# Surrogate-model predictions for known or invented materials (not simulated directly)

Compound  Space group  Theory  Remark  Estimated band gap [eV]
Ca2ZnRhO6  C2/m  ML-DFT-HSE06  -  1.2
Cu2Ga2Te3S  Fmm2  ML-DFT-HSE06  -  1.0
Na4AlRuO6  C2  ML-DFT-HSE06  -  2.9
Rb2LiGeBr5  Cmc21  ML-DFT-HSE06  -  3.4
NbIrSi  F-43m  ML-DFT-HSE06  -  1.1
Gd4CoCl5  Fmm2  ML-DFT-HSE06  -  0.4
Cs2GeAs2  Ibam  ML-DD-r2SCANH with spin-orbit coupling  -  2.0
TbAsO4  Cmcm  ML-DFT-HSE06  4f levels left out  5.8
RbGaP2  P21  ML-DFT-HSE06  -  2.1
Pu2(TiN2)N2  P-3m1  ML-DFT-HSE06  -  0.4
Na2Ti(VO4)2  P-3  ML-DFT-HSE06  -  4.4
SrPdF4  Fddd  ML-DFT-HSE06  -  3.5
Ru2I5Br  Amm2  ML-DFT-HSE06  -  0.7
Sr2SI2  P321  ML-G0W0 with spin-orbit coupling  -  5.2
BaCaZn  P4/nmm  ML-DFT-HSE06  -  0.0
C14H10GaO4  P21/c  ML-DFT-HSE06  -  3.7
CuCr4VS8  Pmma  ML-DFT-HSE06  -  0.9
AgBS2  R3c  ML-DFT-HSE06  -  3.1
Mn4RuVO8  I-4m2  ML-DFT-HSE06  -  1.6
CaP2O6F2  P-3m1  ML-DFT-HSE06  -  6.5
Ir3Pt2P2  C2/m  ML-DFT-HSE06  -  0.0
Pd6ZnAl  Cmmm  ML-DFT-HSE06  -  0.0
Ca2GeP4  I-42d  ML-DFT-HSE06  -  1.5
LiY4AgO8  Cmmm  ML-DFT-HSE06  -  2.2
NaPbMoCl6  P-31c  ML-DFT-HSE06  -  3.4
AgPtF5  C2/m  ML-DFT-HSE06  -  2.4
CaLa16Mg7In8Se40  P21/m  ML-DFT-HSE06  -  1.0
CsC3N3Se3  C2/c  ML-DFT-HSE06  -  2.4
FePt7N16  R-3  ML-evGW0  -  0.9
MgTe2O7  P-1  ML-DFT-HSE06  -  3.2
Ce2MgN2Te2  C2/m  ML-DFT-HSE06  -  1.3
BaZrAlBi2F17  I4mm  ML-DFT-HSE06  -  1.9